ZrN(100)/HoHg(100) interface
functional: ML-r2SCAN+rVV10
remark: this method failed a lab check
interfacial work of separation: 2.2 J m-2